Properties predicted by machine learning (not calculations):

compound	method	remark	result
cubic NaCl(100)/orthorhombic InGaN2(100) [wurtzite (11-20)] heterostructure	ML-r²SCAN+rVV10 with HSE06 band edges	-	hole barrier from NaCl into InGaN2 -3.08 eV
rhombohedral AgInO2(01-12)/orthorhombic antiperovskite Ba3GeO(010) heterostructure	ML-r²SCAN+rVV10 with HSE06 band edges	-	hole barrier from AgInO2 into Ba3GeO -1.91 eV
rhombohedral CuInO2(01-12)/orthorhombic Ca2Ge(001) heterostructure, lattice match 2	ML-r²SCAN+rVV10 with HSE06 band edges	-	hole barrier from CuInO2 into Ca2Ge -1.77 eV
tetragonal BaCu2O2(100)/rhombohedral KPrS2(0001) heterostructure	ML-r²SCAN+rVV10 with HSE06 band edges	4f levels left out	hole barrier from BaCu2O2 into KPrS2 0.39 eV
tetragonal YPO4(100)/cubic NaCl(100) heterostructure	ML-r²SCAN+rVV10 with HSE06 band edges	-	hole barrier from YPO4 into NaCl -0.41 eV
I4/mmm Bi2O2Se(112) on I4mm BaSrTi2O6(110) [perovskite (100)]	ML-r²SCAN+rVV10 with HSE06 band edges	-	hole barrier from Bi2O2Se into BaSrTi2O6 1.51 eV
zinc-blende BN(110)/cubic PbF2(111) heterostructure	ML-r²SCAN+rVV10 with HSE06 band edges	-	hole barrier from BN into PbF2 1.23 eV
rhombohedral CdCl2(0001)/wolframite-type InNbO4(010) heterostructure	ML-r²SCAN+rVV10 with HSE06 band edges	-	hole barrier from CdCl2 into InNbO4 -1.15 eV
rhombohedral ZrCl2(0001)/cubic InP(110) heterostructure	ML-r²SCAN+rVV10 with HSE06 band edges	-	hole barrier from ZrCl2 into InP 0.93 eV
trigonal MgO2H2(0001)/monoclinic Bi2Se3O10(100) heterostructure	ML-r²SCAN+rVV10 with HSE06 band edges	-	hole barrier from MgO2H2 into Bi2Se3O10 2.50 eV
orthorhombic Rh2O3(100)/hexagonal MoSe2(0001) heterostructure	ML-r²SCAN+rVV10 with HSE06 band edges	-	hole barrier from Rh2O3 into MoSe2 -0.28 eV
orthorhombic InGaN2(010) [wurtzite (10-10)]/zinc-blende AgI(110) heterostructure	ML-r²SCAN+rVV10 with HSE06 band edges	-	hole barrier from InGaN2 into AgI -0.31 eV